Surrogate-model predictions

{"compound": "monoclinic HfO2", "space_group": "P21/c", "system": "complex formed by lutetium at the hafnium position and a chromium interstitial", "method": "estimated HSE06 hybrid DFT", "binding energy (positive if they attract) (Lu_Hf(-1) + Cr_i(-2) → Lu_Hf–Cr_i(-3)) [eV]": -0.22}